Machine-learning estimates, not calculations

R-3m B6P(10-11) on I-42m Cu2HgSiTe4(110) was studied in estimated r2SCAN+rVV10, where its work of separation equals 1.2 J/m².
monoclinic TaTe2(20-1)/rhombohedral ZnPtF6(01-12) was studied in estimated r2SCAN+rVV10 (remark: this method failed a lab check: work of separation), where its work of separation equals 0.35 J/m².
P63/mmc Mg(0001) on Im-3m Nb(111) was studied in estimated r2SCAN+rVV10, where its work of separation equals 2.38 J/m².
Within estimated r2SCAN+rVV10, orthorhombic FeB(210)/tetragonal Co2B(101) is found to have a work of separation of 3.92 J/m².
hexagonal Hf(0001)/cubic YPd3(111) was studied in estimated r2SCAN+rVV10, where its work of separation equals 3.8 J/m².
Within estimated r2SCAN+rVV10, tetragonal Sn(101)/A-Nd2O3(0001) (remark: this method failed a lab check: work of separation) is found to have a work of separation of 0.59 J/m².
Within estimated r2SCAN+rVV10, orthorhombic SrSn(111)/rhombohedral SmSI(0001) (remark: this method failed a lab check: work of separation) is found to have a work of separation of 0.44 J/m².
Ir(001) on YF3(111) (β-YF3 structure) was studied in estimated r2SCAN+rVV10 (remark: this method failed a lab check: a work of adhesion's change between two substrates), where its work of separation equals 0.66 J/m².
cubic NbO(100)/cubic MgAg(100) was studied in estimated r2SCAN+rVV10, where its work of separation equals 2.15 J/m².
hexagonal C(0001)/orthorhombic PbCl2(001) was studied in estimated r2SCAN+rVV10 (remark: this method failed a lab check: work of separation), where its work of separation equals 0.25 J/m².
Within estimated r2SCAN+rVV10, cubic YH2(110)/cubic LaZn(100) is found to have a work of separation of 1.56 J/m².
Within estimated r2SCAN+rVV10, Sb(0001) on LaAlO3(10−10) (rhombohedral perovskite structure) (remark: this method failed a lab check: a work of adhesion's change between two substrates) is found to have a work of separation of 0.36 J/m².